| formula | space group | functional | binding energy of the electron polaron [meV] |
|---|---|---|---|
| CAS2 | P-1, no. 2 | ML-DFT (r2SCAN) | 175 |
| Cs2ThBr6 | R-3m, no. 166 | ML-r2SCAN+rVV10 and r2SCAN | 193 |
| Y2ThS5 | Cm, no. 8 | ML-DFT (r2SCAN) | 62 |
| Ba3MgGeP4 | Pnna, no. 52 | ML-DFT (r2SCAN) | 32 |
| SrNd2Sc2O7 | I4/mmm, no. 139 | ML-DFT (r2SCAN) | 183 |
| Ho3Tl2CuSiH2S9 | P6_3, no. 173 | ML-DFT (r2SCAN) | 55 |
| lead(II) chromate | I4_1/amd, no. 141 | ML-DFT (r2SCAN) | 165 |
| CsSc6IO13 | Pnnm, no. 58 | ML-DFT (r2SCAN) | 248 |
| Ag3GaS3 | P21/c | ML-DFT (r2SCAN) | 15 |
| BaLa6Si3SnTeO21 | Cm, no. 8 | ML-DFT (r2SCAN) | 188 |
| SiS3 | Cmcm | ML-r2SCAN+rVV10 and r2SCAN | 29 |
| K3Ca4Y10Ta3O28 | P2_1/c, no. 14 | ML-DFT (r2SCAN) | 292 |